| Formula | Space group | Functional | Electrical resistivity at 300 K [μΩ-cm] |
|---|---|---|---|
| BeTbGe | P63/mmc | ML-DFT (r2SCAN) | 21.4 |
| Al2IrCo | Fm-3m | ML-DFT (r2SCAN) | 6.1 |
| Ti8Na3B18 | P-6m2 | ML-PBEsol + spin-orbit coupling | 15.6 |
| Al5Sc3Hf10C10 | Immm | ML-PBEsol + spin-orbit coupling | 27.4 |
| Cr4Al4Sc7ZrC4 | P4/mmm | ML-DFT (r2SCAN) | 71 |
| PtPd7HgTl14Eu7 | I4/m | ML-PBEsol + spin-orbit coupling | 67 |
| Pd9In17Zn7Mn4Mg7 | Cm | ML-DFT (r2SCAN) | 32.4 |
| ordered Zr0.5Ti1.5C | P-3m1 | ML-DFT (PBEsol) | 39.5 |